Surrogate-model predictions for materials that may not exist.

- interface of La0.5Bi0.5Al0.5Sc0.5O3 with K0.5Ag0.5SbO3 (substrate: K0.5Na0.5NbO3(001)): an ML model of a dielectric-dependent hybrid + spin-orbit coupling (remark: this method failed a lab check) VBM of La0.5Bi0.5Al0.5Sc0.5O3 relative to K0.5Ag0.5SbO3 0.3 eV
- La [P6/mmm], isolated P impurity: ML-r²SCAN solution energy referenced to the solute's elemental chemical potential -2.4 eV
- In2MoO6 [P4_2/mnm], Ti incorporated on the Mo sublattice, at the allowed chemical potentials that minimize its formation energy: ML-r²SCAN with HSE06 band edges (remark: further charges may be stable) E_form (E_F at midgap) 2.5 eV
- KBePO4 [Pna2_1], H incorporated on the O sublattice: ML-DD-RSH-CAM (remark: further charges may be stable) donor level (+/0) above E_v 6.6 eV
- Cd2Nb8Rh [C2/m]: ML-r²SCAN ω_p 3.3 eV
- AgBe2AlTe4 [I-42m]: ML-DD-r²SCANH with spin-orbit coupling estimated E_gap 2.5 eV
- Im-3m Li(100) on P63/mcm Zr5Ge3(10-10): ML-r²SCAN+rVV10 (remark: this method failed a lab check) interface separation energy 1.9 J/m2
- β-Al0.5In0.5GaO3/β-Al1.25In0.5Ga0.25O3 on β-Al0.75Ga1.25O3(−201): an ML model of a dielectric-dependent hybrid + spin-orbit coupling (remark: this method failed a lab check) VBM of β-Al0.5In0.5GaO3 relative to β-Al1.25In0.5Ga0.25O3 0.3 eV
- PtZn7Ge8As12Sn4 [P1]: ML-HSE estimated E_gap 0.1 eV
- SrBeSn2As4 [I-4], Sm on Sr's site, in the growth that favours it most: ML-r²SCAN+rVV10 with HSE06 band edges (remark: further charges may be stable) E_form (E_F at midgap) 1.1 eV
- Zn2InGa2As3Te2 [C2]: ML-r²SCAN+rVV10 bulk modulus 60 GPa
- crystalline Ta3HfN4 electrode on HfSiO4: ML-r²SCAN (remark: a learned potential made the glass; this method failed a lab check) effective work function (EWF) 4.8 eV
- SiSe2 (010) grown on HfSiO4 (110): ML-r²SCAN+rVV10 with HSE06 band edges VBM of SiSe2 relative to HfSiO4 3.2 eV
- MgCuAu4Al2 [R-3m], (0001) facet: ML-r²SCAN surface energy γ 1.0 J/m2
- Co3N4 [R-3]: ML-r²SCAN direction-averaged coefficient of linear thermal expansion (CLTE) at 300 K 7 ×10⁻⁶ K⁻¹
- Sn2NbAu [P4_2/mmc], (102) facet: ML-r²SCAN work function Φ 4.4 eV
- Mo3O3Br [R-3]: ML-r²SCAN+rVV10 elastic shear modulus 36 GPa
- SrCaAgIr3O12 [P1]: ML-r²SCAN+U estimated E_gap 0.0 eV
- P-3m1 PdTe2(0001) on P21/c La2SiO5(010): ML-r²SCAN+rVV10 with HSE06 band edges (remark: this method failed a lab check) n-type Schottky barrier 3.8 eV
- Ti4V3N8 [R-3m], neutral N monovacancy, μ_N at the N-rich limit: ML-r²SCAN defect formation enthalpy ΔH_f 1.2 eV
- Rb2PbSnCl6 [P2_1/c]: ML-HSE estimated E_gap 2.6 eV
- amorphous Zr25Te75: ML-r²SCAN+rVV10 (remark: a learned potential made the glass) ρ 5.5 g cm⁻³
- Hf2MnPb2O10 [Immm]: ML-GW (G0W0@HSE06) estimated E_gap 2.5 eV
- InP [P6_3mc], In_{i} diffusion, ion charge: 3, path: the easiest: ML-r²SCAN on a learned potential's paths diffusion energy barrier 0.7 eV
- Ge (111)–RuAl interface: ML-r²SCAN interface energy E_int 0.9 J/m2
- interface of SrTiO3 with LaAl0.5Ga0.5O3 (substrate: Ca0.5Pb0.5SnO3(001)): an ML model of a dielectric-dependent hybrid + spin-orbit coupling (remark: this method failed a lab check) CBM of LaAl0.5Ga0.5O3 relative to SrTiO3 1.8 eV
- Sr2Zn2Sn [C2/m]: ML-r²SCAN ω_p 2.4 eV
- glassy Sn0.53In0.35Al0.12O1.765: ML-r²SCAN+rVV10 (remark: a learned potential made the glass) Young modulus 124 GPa
- Zr2Ga on AlGaAs2(110): ML-r²SCAN with HSE06 band edges (remark: this method failed a lab check) n-type Schottky barrier 0.7 eV
- In3Mo4 [I4/mmm], (301) facet: ML-r²SCAN surface energy γ 1.4 J/m2
- ZrMoSb2 [Pnma]: ML-r²SCAN ΔE_f -0.4 eV/atom
- c-BN, Al incorporated on the B sublattice: an ML model of the study of a defect (r²SCAN, against HSE06's band edges) (remark: further charges may be stable) defect formation energy at mid-gap under the most favorable growth conditions 3.8 eV